Surrogate-model predictions

formula; symmetry; case; theory; result
h-BN; -; K–C defect pair (K_{i}–C_{N}); ML-predicted DFT-HSE06; binding energy E_b (positive means attraction) for C_{N}^0 + K_{i}^1+ → (C_{N}-K_{i})^1+ 0.35 eV
GaN; -; W–Te defect pair (W_{Ga}–Te_{N}); ML-DFT-HSE06; binding energy E_b (positive means attraction) for Te_{N}^1+ + W_{Ga}^0 → (Te_{N}-W_{Ga})^1+ 0.69 eV
HfZrO4; #7; Fe–Lu defect pair (Fe_{i}–Lu_{Zr}), alloy in an ordered configuration; surrogate DFT-HSE06; binding energy E_b (positive means attraction) for Lu_{Zr}^1- + Fe_{i}^2- → (Lu_{Zr}-Fe_{i})^3- 0 eV
diamond cubic Si; Fd-3m; interstitial Cr next to interstitial Cr; ML-DFT-HSE06; binding energy E_b (positive means attraction) for Cr_{i}^0 + Cr_{i}^1+ → (Cr_{i}-Cr_{i})^1+ 0.83 eV
3C-SiC; -; S–P defect pair (S_{C}–P_{Si}); ML-predicted DFT-HSE06; binding energy E_b (positive means attraction) for neutral defects -0.18 eV
Ge; -; F–Ba defect pair (F_{i}–Ba_{Ge}); ML-DFT-HSE06; binding energy E_b (positive means attraction) for Ba_{Ge}^0 + F_{i}^1+ → (Ba_{Ge}-F_{i})^1+ 1.42 eV
InGaZnO4; #10; Sn–B defect pair (Sn_{In}–B_{In}), alloy in an ordered configuration; estimated DFT-HSE06; binding energy E_b (positive means attraction) for B_{In}^1+ + Sn_{In}^1+ → (B_{In}-Sn_{In})^2+ -0.21 eV
sinoite (Si2N2O); -; Re–Ca defect pair (Re_{Si}–Ca_{Si}); ML-DFT-HSE06; binding energy E_b (positive means attraction) for Ca_{Si}^2- + Re_{Si}^1- → (Ca_{Si}-Re_{Si})^3- -0.86 eV
m-HfO2; -; Hf–P defect pair (Hf_{i}–P_{Hf}); ML-estimated DFT-HSE06; binding energy E_b (positive means attraction) for neutral defects 4.43 eV
β-Ga2O3; #12; Li–H defect pair (Li_{i}–H_{i}); surrogate DFT-HSE06; binding energy E_b (positive means attraction) for neutral defects 0.03 eV
c-In2O3; -; Cr–Zr defect pair (Cr_{i}–Zr_{In}); ML-estimated DFT-HSE06; binding energy E_b (positive means attraction) for Fermi level at the host's own trapped hole's level -1.11 eV
zinc blende ZnS; -; Be–Cl defect pair (Be_{i}–Cl_{S}); estimated DFT-HSE06; binding energy E_b (positive means attraction) for neutral defects 0.36 eV